Estimates for ideal, clean interfaces

Task: estimate the ML-predicted r²SCAN+rVV10 result for Nb(110)/Li3PO4(110) (lithiophosphate type) (remark: this method failed a lab check: a work of adhesion's change between two substrates).
Answer: work of separation W_sep 0.72 J/m²

Task: estimate the ML-predicted r²SCAN+rVV10 result for PdAs2(110) on a Zr(0001) substrate.
Answer: work of separation W_sep 3.4 J/m²

Q: What does ML-predicted r²SCAN+rVV10 give for WB2(10-12) on a Be(0001) substrate?
A: The work of separation W_sep is 3.06 J/m².

Q: What does ML-predicted r²SCAN+rVV10 give for ScPdSb(110) on a hexagonal BN(0001) substrate?
A: The work of separation W_sep is 0.38 J/m².

Q: What does ML-predicted r²SCAN+rVV10 give for I4/mmm TiAl3(001) on P6/mmm HfB2(11-20)?
A: The work of separation W_sep is 4.19 J/m².

Task: estimate the ML-predicted r²SCAN+rVV10 result for W2B(101) on a BaAg5(10-10) substrate.
Answer: work of separation W_sep 2.65 J/m²

Task: estimate the ML-predicted r²SCAN+rVV10 result for Fm-3m NbN(100) on Fm-3m Rb2S(110) (remark: this method failed a lab check: work of separation).
Answer: work of separation W_sep 0.66 J/m²

Task: estimate the ML-predicted r²SCAN+rVV10 result for tetragonal MoO2(101) on a NbGa3(101) substrate.
Answer: work of separation W_sep 2.23 J/m²